Output of a DFT surrogate:

BaCu₂O₂ (space group I4₁/amd), F on the O site, growth conditions giving the lowest defect formation energy | ML-r2SCAN with HSE06 band edges (remark: further charges may be stable) | formation energy for E_F in the middle of the band gap: 2.48 eV